compound	space group	theory	predicted least direct gap slope with log volume [eV]
triclinic W2Li2O7	P-1, no. 2	ML-DFT (r2SCAN)	0.04
monoclinic RuAgF7	P2_1/c, no. 14	ML-r²SCAN+rVV10	0.09
monoclinic Mg16Bi6O25	C2/m, no. 12	ML-r²SCAN+U	2.14
tetragonal MgTl4Br6	P4/mnc, no. 128	ML-r²SCAN+rVV10	2.47